Rough figures, taken from calculations and perturbed at random

approximate DFT-HSE06 predicts that a pair made of a lanthanum vacancy defect and hafnium incorporated on the lanthanum sublattice (v<sub>La</sub>–Hf<sub>La</sub>) in hexagonal lanthanum oxide has a binding energy (positive if they attract) (Hf_La(+1) + v_La(-3) → Hf_La–v_La(-2)) of 0.82 eV. approximate DFT-HSE06 predicts that a pair made of oxygen incorporated on the carbon sublattice and a carbon antisite on the silicon site (O<sub>C</sub>–C<sub>Si</sub>) in 4H-silicon carbide has a binding energy (positive if they attract) (C_Si(0) + O_C(0) → C_Si–O_C(0)) of 2.18 eV. approximate DFT-HSE06 predicts that Se on Si's site next to interstitial Cl in diamond cubic Si (space group Fd-3m) has a transition level above valence band (+1/0) of 0.73 eV. approximate DFT-HSE06 predicts that a pair made of a gallium antisite on the arsenic site and a gallium antisite on the arsenic site (Ga<sub>As</sub>–Ga<sub>As</sub>) in gallium arsenide has a binding energy (positive if they attract) (Ga_As(0) + Ga_As(0) → Ga_As–Ga_As(0)) of 0.68 eV. approximate DFT-HSE06 gives a pair made of aluminum incorporated on the boron sublattice and aluminum incorporated on the boron sublattice (Al<sub>B</sub>–Al<sub>B</sub>) in h-boron nitride (remark: Al_B–Al_B(0) has rearranged away from the named sites) a transition level above valence band (+1/0) of 0.11 eV. approximate DFT-HSE06 predicts that a pair made of an oxygen vacancy defect and carbon incorporated on the aluminum sublattice (v<sub>O</sub>–C<sub>Al</sub>) in α-alumina (space group R-3c, #167) (remark: a lower state of C_Al–v_O(+4) may be missing; C_Al–v_O(+4) may not be converged; C_Al–v_O(+3) may not be converged; C_Al–v_O can rearrange into a lower defect) has a transition level above valence band (+4/+3) of 0.19 eV. approximate DFT-HSE06 gives a pair made of magnesium incorporated on the silicon sublattice and carbon incorporated on the nitrogen sublattice (Mg<sub>Si</sub>–C<sub>N</sub>) in beta-silicon nitride (space group P6<sub>3</sub>/m, #176) (remark: C_N–Mg_Si can rearrange into a lower defect) a binding energy (positive if they attract) (C_N(0) + Mg_Si(-2) → C_N–Mg_Si(-2)) of -0.7 eV. approximate DFT-HSE06 predicts that As on Ge's site next to Ga on Ge's site in rutile GeO2 (space group P42/mnm) has a binding energy (positive if they attract) (Fermi level at the valence band's top) of 0.26 eV. approximate DFT-HSE06 predicts that N migration by the vacancy mechanism in TiO2 (space group I41/amd) (anatase, on O's site, paired with a vacancy of O, charge +1) (remark: The lowest form's or the saddle's largest moves, in the smaller cell and then in HSE06, add up to over 0.8 Å, so HSE06's value is less sure) has a migration barrier (along [0 1 0]) of 1.83 eV. approximate DFT-HSE06 gives a pair made of nitrogen incorporated on the selenium sublattice and lithium incorporated on the zinc sublattice (N<sub>Se</sub>–Li<sub>Zn</sub>) in zinc selenide (remark: the host may rearrange around Li_Zn–N_Se(+1)) a transition level above valence band (+1/-1) of 0.55 eV. approximate DFT-HSE06 predicts that a pair made of yttrium incorporated on the zirconium sublattice and chlorine incorporated on the oxygen sublattice (Y<sub>Zr</sub>–Cl<sub>O</sub>) in m-zirconia has a transition level above valence band (0/-1) of 4.98 eV. approximate DFT-HSE06 predicts that migration of the sulfur interstitial in aluminum arsenide (-2 charge state) has a migration barrier (in all three dimensions) of 1.76 eV.